Machine-learning estimates, not calculations

HfO2 [Pca21], Na on Hf's site next to Sn on Hf's site by ML-predicted HSE06 (remark: shallow levels aren't counted) => E(-1/-3) − E_VBM 1.67 eV